Estimates, from a fitted model

Columns: ML-estimated thermal conductivity κ [W/(m K)]; ML-estimated Debye temperature Θ_D [K]; ML-estimated formation enthalpy [eV per atom]; ML-estimated atomic volume [Å³]; ML-estimated highest zone-centre phonon frequency [cm-1]
ZnSnP1.38As0.62 = 3.6 330 -0.29 23.3 344
K3BaSmTa4O14 = 1.6 400 -3.10 14.47 884
Ba4GdB3Se10 = 0.72 190 -1.47 27.8 744
RbTl3S2 = 0.67 120 -0.60 30.6 225
Fd-3m NaAl5S8 = 2.4 390 -1.37 19.21 501
SrSb2Te4 = 0.75 170 -0.59 33.2 158
Cs2LiBr3 = 0.54 150 -2.02 35.3 184
InClO = 6.3 240 -1.70 19.05 600
Sm2Ge2O7 = 2.6 440 -2.91 13.20 862
MnAsS3 = 2.8 250 -0.53 21.2 410
Na2Bi2Se3S = 0.64 210 -0.73 26.0 218
Cd2Ge = 12 230 0.01 22.7 144
Ba0.93Sr0.07F2 = 4.1 280 -4.18 19.52 285
LiSm(WO4)2 = 2.5 340 -2.69 12.51 937
K2CaV4O12 = 1.8 350 -2.55 16.54 998
Li2Dy2MnO5 = 2.3 430 -3.00 11.56 643
Cu0.45Au0.025Ag0.475InTe2 = 1.5 170 -0.30 31.2 179
Cs4GeS4 = 0.57 140 -1.29 35.5 409
CuInS = 1.7 250 -0.40 19.44 317
NaGa2AgSe4 = 0.9 190 -0.75 25.2 267
Re3Ag5Te13 = 1.5 120 -0.05 28.1 213
Gd(AgS)3 = 0.48 200 -0.91 21.1 292
P213 Cs3Se3Bi = 0.42 110 -1.10 41.7 184
Nd0.02Lu0.98VO4 = 7.4 410 -3.15 12.92 900
LiBeBi = 8 300 -0.21 18.60 444
Fm-3m KCl0.8Br0.2 = 3.6 210 -2.22 32.2 158
Mg2Si0.95Ge0.05 = 5.4 570 -0.23 21.4 282
RbPb1.6Sn0.4Br5 = 0.28 120 -1.22 32.9 164
BiSmSe3 = 0.66 190 -1.20 27.0 185
Ca6CoSb2 = 1.2 260 -0.67 30.0 217
RbGaTe2 = 1.2 150 -0.83 35.5 226
NaY0.6Lu0.4F4 = 3.5 380 -4.01 12.65 449